Within ML-r2SCAN meta-GGA, BaZn3Sn3 (space group No. 166) is found to have a figure of merit ρ0λ of 27.8 ×10⁻¹⁶ Ω m².